Surrogate-model predictions

cubic BAs (F-43m), Zn at a site normally held by B with the Li_i defect as its nearest neighbour
functional: estimated HSE06
charge-conserving binding energy for Zn_B(-1) + Li_i(+1) → Zn_B–Li_i(0): 0.8 eV

germanium, Sb substituting for Ge paired with a N interstitial
functional: surrogate HSE06
binding energy (attraction positive) for Sb_Ge(+1) + N_i(0) → Sb_Ge–N_i(+1): 0.21 eV

litharge-type SnO, complex of a Ge_Sn substitution and interstitial C
functional: ML-HSE06
charge-neutral pair binding energy: 0.43 eV

m-HfO2, Li_i-Mn_i pair
functional: estimated HSE06
fixed-charge binding energy for Li_i(+1) + Mn_i(+4) → Li_i–Mn_i(+5): -0.61 eV

C (Fd-3m), nearest-neighbour configuration of the Bi-on-C substitution and the N-on-C substitution
functional: ML-estimated HSE06
pair binding energy (Bi_C(-1) + N_C(0) → Bi_C–N_C(-1)): 2.61 eV

quartz (SiO2) (P3221), complex of magnesium at a silicon site and a silicon atom occupying an oxygen site
functional: surrogate HSE06
energy released by the reaction Mg_Si(0) + Si_O(+2) → Mg_Si–Si_O(+2): 8.5 eV

cuprite (Cu2O), complex of Ga replacing an O atom and a Co interstitial
functional: ML-predicted HSE06
binding energy (positive if they attract) (Ga_O(+1) + Co_i(+1) → Ga_O–Co_i(+2)): 0.31 eV

wurtzite AlN (P63mc), In on Al's site next to interstitial Al
functional: surrogate HSE06
binding energy (positive if they attract) (Fermi level at the valence band's top): 0.16 eV